* a-Si43Te57: ML-DFT-r2SCAN (remark: a learned potential made the glass) static relative permittivity 11.0